Compound & Space group & System & Method & Remark & Result \\
\hline
orthorhombic Na2CdBr4(111) slab & Pbam & from the bulk band edges & ML-HSE & - & VBM depth below vacuum 7.29 eV \\
orthorhombic InSi2P & Pca21 & - & ML-HSE & - & ε_∞ 10.6 \\
InPSb (Sb fraction 0.4375)/In0.0625Al0.25Ga0.6875Sb interface, pseudomorphic on GaAs(001) & - & - & ML-HSE06 + spin-orbit coupling & this method failed a lab check & valence band discontinuity ΔE_v (positive if higher in InP0.5625Sb0.4375) -0.37 eV \\
orthorhombic Ce2UN4 & Pbam & - & ML-r²SCAN & - & intrinsic resistivity at 300 K 102 uOhm cm \\
monoclinic AuSbS3 & P21/c & - & ML-r2SCANh & without LO-TO splitting & highest optical phonon frequency at Γ 393 cm-1 \\
monoclinic Li3In3GeTe4S4(10-1) slab & P2 & - & ML-r2SCAN+rVV10 & - & surface energy γ 0.49 J/m^2 \\
ZnNiTcO4 & C2221 & - & ML-r2SCAN+U+rVV10 & without LO-TO splitting & highest optical phonon frequency at Γ 716 cm-1 \\
GaAsP (P fraction 0.75)/InAlP (In fraction 0.5) interface, pseudomorphic on Al0.875Ga0.125As0.4375Sb0.5625(001) & - & - & ML-HSE06 + spin-orbit coupling & this method failed a lab check & conduction band discontinuity ΔE_c (positive if higher in In0.5Al0.5P) 0.26 eV \\